Estimated by a model fitted to DFT

surrogate r2SCAN run on germanium, -2 state of Ti substituting Ge and migrating via a Ge vacancy finished: rate-limiting migration barrier = 1.32 eV
ML-predicted r2SCAN run on 4H-SiC, N in interstitial configuration in the +1 charge state finished: long-range migration barrier = 2.52 eV
ML-predicted HSE06 run on Sc2O3, 0 state of the S_O–V_O complex, bixbyite finished: energy barrier for diffusion (excluding formation) = 3.19 eV
estimated r2SCAN run on Nb (space group Im-3m), mobile interstitial F, bcc finished: kinetic barrier to long-range diffusion = 0.74 eV
estimated HSE06 run on HfO2, interstitially diffusing B, q = -1, monoclinic finished: migration barrier = 1.97 eV
estimated r2SCAN run on WSe2, Ta atom at an interstitial site, q = +3, bulk 2H finished: migration barrier = 1.69 eV
ML-r2SCAN run on GaN (space group P63mc), mobile interstitial Zr with charge +4, wurtzite finished: long-range migration barrier = 1.71 eV
ML-predicted r2SCAN run on Co, Co-site Sb with an adjacent Co vacancy, hcp finished: rate-limiting migration barrier = 0.93 eV
estimated r2SCAN run on Y2O3 (space group Ia-3), interstitial Mn with charge +1, bixbyite finished: migration energy = 0.78 eV
surrogate HSE06 run on rutile TiO2, interstitial Mo atom [+2] finished: activation energy for migration = 1.88 eV
ML-HSE06 run on ZnS, interstitial Li atom with charge +1, zinc-blende finished: long-range migration barrier = 0.62 eV
ML-estimated r2SCAN run on rhombohedral YOF, interstitial Ta carrying total charge +2 finished: migration barrier = 1.86 eV
ML-estimated r2SCAN run on NiSi2 (space group Fm-3m), Ba migration by the vacancy mechanism, fluorite-type, on Si's site, paired with a vacancy of Si finished: hopping barrier for long-range diffusion = 2.23 eV
ML-predicted HSE06 run on InGaAs2, 0 state of Mn(i), ordered zinc-blende finished: long-range migration barrier = 0.35 eV
ML-predicted r2SCAN run on ZnTe, Hf(Zn) diffusing via V(Zn) carrying total charge 0, zinc-blende finished: energy barrier for diffusion (excluding formation) = 1.46 eV
ML-predicted r2SCAN run on cuprite Cu2O, Ti interstitial carrying total charge +4 finished: migration barrier = 0.72 eV
ML-estimated HSE06 run on SiO2 (space group P3221), Br_int [-1], α-quartz finished: long-range migration barrier = 0.22 eV
surrogate r2SCAN run on AlAs (space group F-43m), S hopping via vacancies, zinc-blende, on As's site, paired with a vacancy of As, charge -1 finished: migration barrier = 2.66 eV
estimated r2SCAN run on Y3Al5O12 (space group Ia-3d), N migration by the vacancy mechanism, garnet, on O's site, paired with a vacancy of O, charge +3 finished: migration enthalpy = 1.26 eV
surrogate HSE06 run on BeO (space group P63mc), N migration by the interstitial mechanism, wurtzite, charge +1 finished: kinetic barrier to long-range diffusion = 1.99 eV
ML-predicted r2SCAN run on Si3N4 (space group P63/m), migration of interstitial Hf, β-phase, charge +1 finished: migration barrier = 0.96 eV
surrogate r2SCAN run on GaSb (space group F-43m), Br in interstitial configuration in the +1 charge state, zinc-blende finished: diffusion barrier = 1.06 eV
surrogate r2SCAN run on CaF2, Sc_Ca-V_Ca pair in charge state -1, fluorite-type finished: rate-limiting migration barrier = 2.48 eV
ML-predicted r2SCAN run on zinc-blende InP, +2 state of Nb_i finished: migration barrier = 1.53 eV